# Properties predicted by machine learning for materials that may not exist

At the ML-r²SCAN level, CaMg2Cu3 in P-3m1 shows a ΔE_f of -0.02 eV per atom.